Estimates for ideal, clean interfaces

tetragonal Hf₂Si (001) grown on tetragonal HgCdTe₂ (001) [zincblende (100)] / ML-predicted r2SCAN+rVV10 (remark: this method failed a lab check: work of separation) / interface separation energy 2.5 J m-2
Fm-3m ZrN(100) on Cmc21 Ge2ON2(110) / ML-predicted r2SCAN+rVV10 (remark: this method failed a lab check: work of separation) / interface separation energy 2.11 J m-2
hexagonal Ti₂AlC (0001) grown on cubic Mo (100) / ML-predicted r2SCAN+rVV10 / interface separation energy 4.4 J m-2
orthorhombic PtGe₂ (101) grown on cubic NdSb (100) / ML-predicted r2SCAN+rVV10 / interface separation energy 1.68 J m-2
orthorhombic TaIrTe₄ (001) grown on TiSi₂ (010) [Cmcm] / ML-predicted r2SCAN+rVV10 / interface separation energy 1.18 J m-2
tetragonal ZrSiS (001) grown on orthorhombic SrGd₂O₄ (001) / ML-predicted r2SCAN+rVV10 (remark: this method failed a lab check: work of separation) / interface separation energy 0.62 J m-2
P63mc CdS(11-20) on F-43m BeS(100) / ML-predicted r2SCAN+rVV10 / interface separation energy 1.19 J m-2
I4/mmm SnF4(001) on Fd-3m ZnCr2O4(100) / ML-predicted r2SCAN+rVV10 / interface separation energy 1.62 J m-2
I4/mmm MoSi2(110) on Fm-3m K2PdCl6(111) / ML-predicted r2SCAN+rVV10 (remark: this method failed a lab check: work of separation) / interface separation energy 1.2 J m-2
I4/mmm ZrH2(101) on F-43m BAs(111)B / ML-predicted r2SCAN+rVV10 (remark: this method failed a lab check: work of separation) / interface separation energy 2.17 J m-2
VB (111) (CrB structure)/Al (001) interface / ML-predicted r2SCAN+rVV10 (remark: this method has passed no lab check, and failed one on pairs that react) / work of interfacial separation per unit area 3.43 J m-2
cubic Mo (110) grown on rhombohedral RhF₃ (011̄2) / ML-predicted r2SCAN+rVV10 (remark: this method failed a lab check: work of separation) / interface separation energy 2.69 J m-2
F-43m GaAs(100) on Fm-3m BaTe(100) / ML-predicted r2SCAN+rVV10 / interface separation energy 0.54 J m-2
cubic YPtSb (100) grown on cubic Mg₂Si (110) / ML-predicted r2SCAN+rVV10 / interface separation energy 1.47 J m-2
R-3m RbYS2(11-20) on R-3m Sb2Te3(0001) / ML-predicted r2SCAN+rVV10 / interface separation energy 0.33 J m-2
trigonal Ta₂N (101̄0) grown on cubic PrHg (111) / ML-predicted r2SCAN+rVV10 / interface separation energy 2.74 J m-2